Surrogate-model predictions

We ran ML-predicted r²SCAN+rVV10 on the Co₂Si(100)/ZrN(100) interface and found that its work of separation is 4.1 J/m².